Estimates for ideal, clean interfaces

formula & method & remark & work of separation [J/m²] \\
\hline
Be(0001) in contact with cubic perovskite-type KMgF$_{3}$(110) & ML-predicted r2SCAN+rVV10 & this method failed a lab check: a work of adhesion's change between two substrates & 0.55 \\